These calculated values have been blurred a little, so none is exact

| compound | symmetry | system | functional | result |
|---|---|---|---|---|
| 4H-silicon carbide | - | complex of carbon on the silicon site and carbon on the silicon site (C_Si–C_Si) | approximate HSE06 hybrid DFT | binding energy (positive if they attract) (C_Si(0) + C_Si(0) + h⁺ → C_Si–C_Si(+1)) 0.53 eV |
| wurtzite AlN | P63mc | O on N's site next to Si on Al's site | approximate HSE06 hybrid DFT | binding energy (positive if they attract) (between neutral defects) 2.17 eV |